To the reader: each result here is what a machine-learned model estimates the named functional would give, not a calculation or measurement. Some random noise has been added.

The surrogate r²SCAN number for the segregation energy (final minus initial energy as the dopant leaves the semiconductor interior for the best interface site) of sulfur occupying one Si site in the interfacial region of Ni3Ge/Si (110) (remark: an idealized interface) is about -2.1 eV.
The surrogate r²SCAN best-site segregation energy (interface minus semiconductor interior) for the titanium interstitial in the interfacial region of PtGe2/Ge (100) (remark: an idealized interface) is -2.81 eV.
The Eb for neutral defects (energy released on pairing) for the C_F–B_i complex in cubic CaF2, according to surrogate HSE, is 6.9 eV.
Note on interstitial sodium held at the Bi3V complex in diamond cubic silicon (No. 227): trap binding energy (last interstitial only, all species neutral, positive if trapped) with surrogate HSE is 1.1 eV.
For the binding energy of the complex for neutral pair from neutral constituents (> 0 is attractive) of a complex of strontium at the silicon position and chromium at the silicon position in zincblende SiGe (F-43m, compositionally ordered alloy), surrogate HSE yields 0.9 eV.
For reference, the surrogate r²SCAN segregation energy (negative when the best interface site is more stable than a site inside the semiconductor) for a substitutional phosphorus atom at the Rh2Sn (relaxed from COD 1522864)/Si (111) interface (remark: an idealized interface) is -0.7 eV.
Within the surrogate r²SCAN approximation, the energy of segregation (dopant at the optimal interface site minus dopant in the semiconductor) for an interface between V3Si and Ge (100) containing zinc at a site normally held by Ge (remark: an idealized interface) takes the value -1.1 eV.
The binding energy (positive if they attract) (between neutral defects) that surrogate HSE assigns to a substitutional tin impurity at the aluminum site paired with a lithium interstitial defect in zinc-blende aluminium arsenide is about 0.3 eV.
Q: What is the surrogate HSE interstitial binding energy (relative to the existing neutral cluster and a distant neutral interstitial, positive if bound) for a single iron interstitial held at a cluster of three In substituted next to a vacancy in Ge (germanium)? A: 1.7 eV.
The table lists the surrogate HSE binding energy (neutral pair from neutral constituents, > 0 is attractive) for the Cl-Nb pair (Cl_O–Nb_i) in θ-Al2O3 (C2/m) as -0.5 eV.
The Eb (neutral pair from neutral constituents, positive means attraction) obtained with surrogate HSE for Sr on Ge's site next to Zr on Si's site in zinc-blende SiGe (F-43m, an ordered alloy) is 2.5 eV.
Method: surrogate r2SCAN+rVV10; property: relaxed interfacial work of separation; structure: Al-terminated Ti2AlC (0001) coated with TiN (001), with 0.59 ML of chlorine at the boundary (remark: this method has passed no lab check, and failed one on pairs that react); value: 1.5 J/m2.
Method: surrogate r²SCAN; property: solute segregation energy (energy with the dopant at its preferred interface site less that with it in the semiconductor); structure: substitutional sulfur at the junction of ScRu and Si (111) (remark: an idealized interface); value: -2.6 eV.
The entry for the Nb–vacancy complex (Nb_{Cu}–V_{Cu}) in cuprite (Cu2O) records the surrogate HSE binding energy (neutral defects, > 0 is attractive) as 1.9 eV.
The surrogate r2SCAN+rVV10 result for the relaxed interfacial work of separation of an overlayer of Mo (110) on Ti-terminated PbTiO3 (100) with an amount of hydrogen equivalent to 0.89 ML at the buried interface (remark: this method failed a lab check: a work of adhesion's change between two substrates) is 0.5 J/m2.
